{"formula": "CaGe contact to Ge(110)", "xc": "ML-r2SCAN", "interfacial energy σ [J/m2]": 0.54}